Values estimated by a neural network for possibly hypothetical materials

With ML-r²SCAN, we obtain for Ca2Sr8GeSi5B4O28 [P-4] a total (electronic + ionic) dielectric constant of 10.6.